{"compound": "SrO2", "space_group": "I41/acd, no. 142", "method": "ML-r2SCAN and HSE06", "static permittivity": 11}